Estimates for ideal, clean interfaces

film of Pd4Se(001) on LaCu2(0001) by ML-predicted r²SCAN+rVV10 => work of separation (WoS) 3.74 J/m²
film of tetragonal molybdenum dioxide (001) on NbIr(100) by ML-predicted r²SCAN+rVV10 => work of separation (WoS) 3.65 J/m²
film of AlGaAs2(100) [zincblende (110)] on LiC(101) by ML-predicted r²SCAN+rVV10 => work of separation (WoS) 0.68 J/m²
film of V3Sb(110) on calcium(110) by ML-predicted r²SCAN+rVV10 => work of separation (WoS) 2.29 J/m²